Estimates for ideal, clean interfaces

We ran surrogate r²SCAN+rVV10 on the hexagonal Ti₂GaC(0001)/cubic K(110) interface and found that its ideal work of separation is 0.95 J m⁻².
We ran surrogate r²SCAN+rVV10 on Au(111) on top of W₂B(101) (remark: this method has passed no lab check, and failed one on pairs that react) and found that its ideal work of separation is 3.27 J m⁻².